Estimates, from a fitted model

Columns: ML-estimated elastic stiffness c_12 [GPa]; ML-estimated atomic volume [Å³ per atom]; ML-estimated enthalpy of formation [eV/at.]
MoC: 220 10.25 -0.19
Mo0.9As0.1: 180 15.38 -0.07
Zr5Ni3: 110 18.23 -0.40
DyCu2SnAu: 80 18.08 -0.48
InO: 100 17.51 -1.59
F2: 3.6 15.15 -0.22
V0.9108P0.0092Sb0.92O4: 38 11.68 -2.02
Eu0.9Gd0.1O: 47 16.78 -3.20
Ni(AsS3)2: 18 19.94 -0.21
B6Ru14Au3: 200 12.12 -0.12
Lu2Zr2Sb4Te13: 20 30.9 -0.72
Rb0.92Cs0.08: 2.4 92.0 -0.02
Co0.98Li0.01Sr0.0006Ca0.0094CO3: 110 9.46 -1.52
CuP: 66 15.09 -0.13
Ga5P6: 57 20.3 -0.50
Hf0.8Y0.2O1.909: 110 12.00 -3.86
Na2MgPdBr2Cl6: 14 25.4 -1.38
H2AgBiCl6: 20 22.5 -0.79
DyBr2.9I0.1: 11 34.5 -2.12
Rh3S5: 90 15.51 -0.54
CuCoScSbO6: 130 10.97 -2.00
KDyTaNO7: 45 13.81 -2.39
BaSbSe0.1758O2.7542: 44 18.81 -2.27
Mn0.98Mg0.01Ca0.01C0.8Ge0.2O3: 100 10.61 -1.87
Au0.73Ru0.27 (Fm-3m): 170 15.93 0.24
Cd41Ir7.95Ga0.05: 61 20.6 -0.06
CsMgF3: 27 16.58 -3.56
IrAu: 210 15.31 0.24
Mn7GeO12: 120 10.29 -2.03
Al0.776Ga0.024Co6.32Mo0.88: 160 11.58 -0.09
SrLaPO5: 70 13.78 -3.45
BaMnSn: 7.2 30.6 -0.47